Surrogate-model predictions

crystal	functional	remark	work of separation [J m-2]
Ru2Si(001) on BaO(100)	ML-estimated r2SCAN+rVV10	this method failed a lab check: work of separation	1.49
Cu3Au(111) on an OsO2(101) (rutile structure) substrate	ML-estimated r2SCAN+rVV10	this method has passed no lab check, and failed one on pairs that react	1.93
Mg(0001) on a MgTiO3(10−14) (ilmenite structure) substrate	ML-estimated r2SCAN+rVV10	this method failed a lab check: a work of adhesion's change between two substrates	0.9
Pd(111) on CoGe2(110)	ML-estimated r2SCAN+rVV10	-	3.66
NbAs(101) on ZrSiO4(100)	ML-estimated r2SCAN+rVV10	this method failed a lab check: work of separation	1.37
Bi(01-12) on LuVO4(110)	ML-estimated r2SCAN+rVV10	this method failed a lab check: work of separation	0.28
TiCoSb(110) on K2Te(111)	ML-estimated r2SCAN+rVV10	-	0.54
Sc(0001) on a N-ended MoN(11−20) (δ-MoN structure) substrate	ML-estimated r2SCAN+rVV10	this method has passed no lab check, and failed one on pairs that react	5.61
HfIr3(100) on K2Te(110)	ML-estimated r2SCAN+rVV10	this method failed a lab check: work of separation	1.52
Ni3N(0001) on hexagonal BN(0001)	ML-estimated r2SCAN+rVV10	this method failed a lab check: work of separation	0.39
Ta2Ni(110) on CrSBr(001)	ML-estimated r2SCAN+rVV10	this method failed a lab check: work of separation	0.82
P-3m1 SiTe2(0001) on F-43m BAs(111)B	ML-estimated r2SCAN+rVV10	this method failed a lab check: work of separation	1.03
R-3m MoB2(01-12) on P-3m1 Ti2O(01-11)	ML-estimated r2SCAN+rVV10	-	4.1
P-62m SrAs(10-10) on Pnma YCuS2(100)	ML-estimated r2SCAN+rVV10	-	0.92
C2/m TaSb2(001) on Pm-3m MgAu(100)	ML-estimated r2SCAN+rVV10	-	2.24
Pnma ZrGe(110) on F-43m TbNiSb(110)	ML-estimated r2SCAN+rVV10	this method failed a lab check: work of separation	2.02